Estimated by a model fitted to DFT

- zinc blende InP, defect pair of a C-for-In substitution and a Sn-for-In substitution: estimated HSE06 binding energy of the complex for (C_In-Sn_In)^{+2} formed from C_In^{+1} + Sn_In^{+1} (energy cost of separating the pair) -0.2 eV